Calculated results with some random noise added

With approximate HSE06, we obtain for Sc substituting for Ga next to the Ge_Ga substitutional defect in wurtzite GaN a binding energy (positive if they attract) (Fermi level at mid-gap) of -0.17 eV. With approximate r2SCAN, we obtain for W_i^+2 in orthorhombic Si2N2O (unpaired electrons: 2) (remark: If the spin changes on the way, to 4 unpaired electrons, the barrier in r2SCAN could be as low as 0.76 eV; If the spin changes on the way, to 4 unpaired electrons, the barrier in HSE06 could be as low as 0.77 eV) an energy barrier for diffusion (excluding formation) (along [0 0 1]) of 1.21 eV. Calculations on O vacancy in baddeleyite-type HfO2 with approximate HSE06 yield a depth of the +2/+1 level below the CBM of 2.35 eV. With approximate HSE06, we obtain for the nearest-neighbour pair of an empty Zn lattice site and a vacancy on the Zn sublattice in zinc-blende ZnTe (remark: the host may rearrange around v_Zn–v_Zn(0); v_Zn–v_Zn can rearrange into a lower defect) a neutral complex dissociation energy of 1.28 eV.